Output of a DFT surrogate for known or invented materials (not simulated directly)

- CoB4O7 (Cmcm): ML-r2SCAN+U shear sound velocity 5.9 km s⁻¹
- Cu2FeSnSe4 (I-42m), at 300 K: ML-r2SCAN phonon thermal conductivity (κph) 7 W m⁻¹ K⁻¹
- Tl3AgAs2Se2 (P-4m2), V_Tl, growth conditions most conducive to defect formation: ML-r2SCAN with HSE06 band edges (remark: further charges may be stable) E_form at the VBM (q = +2) 1.9 eV
- Hf2PS2 (R-3m): ML-r2SCAN+rVV10 absorptive part of the interband relative permittivity at 0.75 eV 3.1
- HfW2O8 (P213): ML-r2SCAN shifted to the HSE06 gap direct optical absorption onset E_onset at 1 μm⁻¹ 5.6 eV
- Al2ScYO3N2 (Cmcm): ML-GW (G₀W₀@r2SCAN) predicted minimum direct band gap 4.6 eV
- AlHgCaNaS4 (P1): ML-r2SCAN F_vib(298 K) -16 meV/atom
- W4Pd2MoSe6S8 (R3): ML-r2SCAN+rVV10 and r2SCAN largest electromechanical coupling k_t² 0.2 %
- Al4CdSb4S (R3m): ML-r2SCAN+rVV10 and r2SCAN valence-band Fröhlich constant 0.30
- AlRh5Ti2 (Pbam): ML-r2SCAN hyperbolic bandwidth 0.00 eV
- Bi6ZnO20As4 (P1): ML-r2SCAN shifted to the HSE06 gap direct optical absorption onset E_onset at 10 μm⁻¹ 5.1 eV
- InNa3Br6 (P-31c): ML-r2SCAN+rVV10 mdh* 11 m0
- Ag2SeS2O10 (Cmc21): ML-r2SCAN+rVV10 hydrostatic bulk modulus 25 GPa
- SrCoO3 (Im-3m): ML-r2SCAN+U θD 548 K
- LuSF (P4/nmm): ML-r2SCAN shear sound velocity 2.8 km s⁻¹
- ZnIn3Zr2 (Cmmm): ML-r2SCAN small-sphere absorption in water over the 700–1350 nm range 5.2 μm²/μm³